compound; symmetry; system; method; result
Cs6WP4; P63mc; -; ML-r2SCAN+rVV10; valence-band hole effective mass 1.79 m₀
NiAgCuSb; F-43m; (Cu_Ni + Ni_Cu) defect complex, charge: 0; ML-DFT-r2SCAN; swap energy ΔE_swap for two nearby atoms 0.09 eV